Predictions of a model fitted to DFT for real and hypothetical materials (not first-principles results).

When Y4Nb2Al3C3 (No. 15) is calculated with ML-r2SCAN, the incompressibility is 103 GPa.
We ran ML-r2SCAN on Sc6Sb3As9S28 (No. 194) and found that its incompressibility is 26.1 GPa.
When Li4Pb3Mg3Nb2O16 (No. 12) is calculated with ML-r2SCAN+U, the incompressibility is 103 GPa.
When Ca2Pt6Si (No. 12) is calculated with ML-r2SCAN, the incompressibility is 157 GPa.
We ran ML-r2SCAN on La4AgGaO (Cmcm) and found that its incompressibility is 57 GPa.
When ThMo4Ga2 (No. 58) is calculated with ML-r2SCAN, the incompressibility is 167 GPa.
When YCr6Si6 (No. 191) is calculated with ML-r2SCAN, the incompressibility is 175 GPa.
When FrMg3Al3F20 (Cmc21) is calculated with ML-r2SCAN, the incompressibility is 44.8 GPa.
We ran ML-r2SCAN+rVV10 on RbKAl6O4N4 (No. 113) and found that its incompressibility is 109 GPa.
When Zn2InGa3W2Se12 (No. 5) is calculated with ML-r2SCAN+rVV10, the incompressibility is 42.8 GPa.
When Bi25O35(AsO4) (P1) is calculated with ML-r2SCAN, the incompressibility is 42.2 GPa.
When Ta2AlBa2 (No. 127) is calculated with ML-r2SCAN, the incompressibility is 35.0 GPa.